Estimates for ideal, clean interfaces

compound	functional	remark	result
P63/mmc Ru(0001) on P63/m Ti3Se4(10-10)	surrogate r2SCAN+rVV10	-	ideal work of separation (W_sep) 2.26 J m⁻²
BaI2(001) [Pnma]/TiO2(101) [P42/mnm] interface	surrogate r2SCAN+rVV10	-	ideal work of separation (W_sep) 0.6 J m⁻²
NbAs(001) [I41md]/Nb3S4(11-20) [P63/m] interface	surrogate r2SCAN+rVV10	-	ideal work of separation (W_sep) 2.8 J m⁻²
CoSn(10-10) [P6/mmm]/TbZn(100) [Pm-3m] interface	surrogate r2SCAN+rVV10	-	ideal work of separation (W_sep) 3.31 J m⁻²
P42/mnm MnF2(100) on R-3c AlF3(0001)	surrogate r2SCAN+rVV10	-	ideal work of separation (W_sep) 1 J m⁻²
ThRh3(110) [Pm-3m]/MoS2(0001) [P63/mmc] interface	surrogate r2SCAN+rVV10	this method failed a lab check: work of separation	ideal work of separation (W_sep) 1.68 J m⁻²
TaAs2(20-1) [C2/m]/NiGe(001) [Pnma] interface	surrogate r2SCAN+rVV10	-	ideal work of separation (W_sep) 1.95 J m⁻²
Co(0001) [P63/mmc]/Sr3P2O8(01-15) [R-3m] interface	surrogate r2SCAN+rVV10	this method failed a lab check: work of separation	ideal work of separation (W_sep) 0.86 J m⁻²
HfRu(100) [Pm-3m]/ZnSiN2(010) [Pna21] interface	surrogate r2SCAN+rVV10	this method failed a lab check: work of separation	ideal work of separation (W_sep) 3.28 J m⁻²
BaO2(001) [I4/mmm]/TlAlF4(001) [P4/mmm] interface	surrogate r2SCAN+rVV10	-	ideal work of separation (W_sep) 0.26 J m⁻²
P-62m CaP(10-10) on I4/mmm Sr2TiO4(001)	surrogate r2SCAN+rVV10	-	ideal work of separation (W_sep) 0.89 J m⁻²
ScTe(10-10) [P63/mmc]/InSe(0001) [P-6m2] interface	surrogate r2SCAN+rVV10	this method failed a lab check: work of separation	ideal work of separation (W_sep) 0.17 J m⁻²
Co(110) [Fm-3m]/Os(10-11) [P63/mmc] interface	surrogate r2SCAN+rVV10	-	ideal work of separation (W_sep) 5.32 J m⁻²
film of CuAu(101) on LiCl(110) (rock salt type)	surrogate r2SCAN+rVV10	this method failed a lab check: a work of adhesion's change between two substrates	separation work 0.49 J m⁻²
PtIn2(111) [Fm-3m]/PtO2(100) [Pnnm] interface	surrogate r2SCAN+rVV10	this method failed a lab check: work of separation	ideal work of separation (W_sep) 2.36 J m⁻²
I4/mcm CuAl2(110) on P21/m MoTe2(001)	surrogate r2SCAN+rVV10	-	ideal work of separation (W_sep) 0.7 J m⁻²